ML estimates for known or invented materials (not simulated directly):

## glassy Ga53Ge29Sb18
ML-r²SCAN+D3 results
remark: a learned potential made the glass
predicted gap without tail states: 1.39 eV

## amorphous Si92Sc8 oxynitride with 29% N
ML-r2SCAN meta-GGA results
remark: a learned potential made the glass
predicted gap with tail states: 3.31 eV

## amorphous Si50Mg44Al6 oxide
ML-HSE06 hybrid DFT results
remark: a learned potential made the glass
predicted gap with tail states: 5.40 eV

## glassy Si0.66Y0.34O1.519N0.207
ML-HSE06 hybrid DFT results
remark: a learned potential made the glass
predicted gap with tail states: 4.97 eV

## glassy (MgO)0.734(La2O3)0.266
ML-HSE06 hybrid DFT results
remark: a learned potential made the glass
predicted gap with tail states: 4.61 eV

## glassy Al0.55Si0.33Ta0.12O1.388N0.264
ML-r2SCAN meta-GGA results
remark: a learned potential made the glass
predicted gap with tail states: 3.22 eV

## glassy Si0.74La0.26O0.994N0.584
ML-r2SCAN meta-GGA results
remark: a learned potential made the glass
predicted gap with tail states: 3.29 eV

## amorphous Si61Ta21Y18 oxynitride with 26% N
ML-r2SCAN meta-GGA results
remark: a learned potential made the glass
predicted gap with tail states: 2.90 eV

## glassy (SiO2)0.907(Y2O3)0.093
ML-HSE06 hybrid DFT results
remark: a learned potential made the glass
predicted gap with tail states: 6.00 eV

## glassy Ge16Si14As25Te45
ML-HSE06 hybrid DFT results
remark: a learned potential made the glass
predicted gap without tail states: 1.47 eV

## glassy (SiO2)0.692(MgO)0.209(Al2O3)0.071(Ta2O5)0.027
ML-HSE06 hybrid DFT results
remark: a learned potential made the glass
predicted gap with tail states: 5.46 eV

## amorphous Si89Sc11 oxynitride with 16% N
ML-HSE06 hybrid DFT results
remark: a learned potential made the glass
predicted gap with tail states: 4.71 eV